# Output of a DFT surrogate for materials that may not exist (not first-principles results)

- Hf3Zr (P4/nmm): ML-r²SCAN absorption cross section per unit volume of a small sphere in water from 400 to 700 nm 15.5 μm²/μm³
- Mo6RhGa (No. 200): ML-r²SCAN transport spin polarization Pt -6 %
- Li2CaSiO4 (No. 31): ML-r²SCAN Debye characteristic temperature from the first moment of the phonon spectrum 859 K
- NiScAlO4 (No. 74), (101) face: ML-r²SCAN+U half the trace of the surface stress tensor (tensile positive) -1.42 N/m
- C4H7CdN3O6Pt (No. 2): ML-r²SCAN+rVV10 ν 0.326
- Ti6Cu2P (P21/c): ML-r²SCAN absorption cross section per unit volume of a small sphere in water from 400 to 700 nm 15.0 μm²/μm³
- Ag6TaVTe8 (No. 132): ML-r²SCAN+rVV10 pressure derivative of the band gap 0 meV/GPa
- Ra2SrTl2O6 (No. 139): ML-r²SCAN+U speed of sound (longitudinal) 3.89 km s⁻¹
- KNaMg2Sb2 (P4mm): ML-r²SCAN+rVV10 shifted to the HSE06 gap optical birefringence at 589 nm 0.144
- La4MnFe3 (No. 47): ML-r²SCAN ν 0.313
- La2Pd3AlSi4 (P-4m2): ML-r²SCAN max. plasma freq. 5.04 eV
- NaBiCu2F8 (I422): ML-r²SCAN shifted to the HSE06 gap refractive index along the c axis at 589 nm 1.62